Predictions of a model fitted to DFT for real and hypothetical materials (not first-principles results):

Within ML-r2SCAN, MoPd2Si [No. 14] is found to have an interband contribution to ε2 at 2 eV of 25.